ML-r2SCAN with HSE06's shift gives amorphous Y25Se69Te6 (remark: a learned potential made the glass; this method failed a lab check) a predicted optical gap E_opt from Tauc extrapolation of 1.64 eV.
ML-r2SCAN+rVV10 predicts that F-43m AlAs(110) on R-3m NaSmSe2(10-14), fit 2 (remark: this method failed a lab check) has an ideal work of separation of 0.52 J/m^2.
ML-r2SCAN and r2SCAN+rVV10 predicts that SrSiAs4Au2Se10 [R3, no. 146] has an ε_∞ of 7.95.
ML-GGA-PBEsol gives the (101) surface of Ca3IrCu [Pmmn] a γ_surf of 0.65 J/m^2.
ML-r²SCAN predicts that the (001) surface of Zn4Cd3Bi2Pt3 [P-1, no. 2] has a γ_surf of 0.61 J/m^2.
ML-r²SCAN gives SrLaY2Co [P4/mmm, no. 123] a bare plasma frequency ω_pl of 2.59 eV.
ML-r²SCAN gives a dilute Ir impurity in Ca (calcium) [Fm-3m, no. 225] an enthalpy of solution from the pure element of -0.28 eV.
ML-r2SCAN with hybrid band edges predicts that the a-Pr0.9Nb0.1O1.6–MoS2 monolayer interface (remark: a learned potential made the glass; this method failed a lab check; 4f levels left out) has a conduction band offset (CBO, barrier for electrons) of 3.51 eV.
ML-r2SCAN+rVV10 with HSE06 band edges gives a Pd13Te3(100)/SrHfO3(010) Schottky contact (remark: this method failed a lab check) an electron injection barrier of 2.96 eV.
ML-r2SCAN+rVV10 predicts that the (100) surface of SrCuP2 [I4/mmm, no. 139] has a γ_surf of 0.87 J/m^2.
ML-r²SCAN predicts that an Ag3Ta/a-ZrO2 stack (remark: a learned potential made the glass; this method failed a lab check) has an effective work function (EWF) of 3.97 eV.
ML-HSE06 with spin–orbit coupling predicts that Al0.8125Ga0.1875N/In0.125Al0.5625Ga0.3125N on ZnO(0001) (remark: this method failed a lab check) has a conduction band offset (In0.125Al0.5625Ga0.3125N relative to Al0.8125Ga0.1875N) of -0.68 eV.
ML-HSE06 predicts that amorphous Al51Si30La19 oxide (remark: a learned potential made the glass) has a predicted gap with tail states of 5.54 eV.
ML-r²SCAN predicts that PdGe11O24 [C2] (temperature: 300) has an average lattice thermal conductivity κ_L at 300 K without isotope scattering (Boltzmann transport equation, r2SCAN) of 17.0 W m-1 K-1.
ML-r²SCAN gives the (101) surface of GdSb2O4Cl [P4/mmm, no. 123] (from the bulk band edges) a VBM depth below vacuum of 5.35 eV.
ML-r²SCAN gives Sr8GaGe2 [C2/m] a predicted energy gap of 0.00 eV.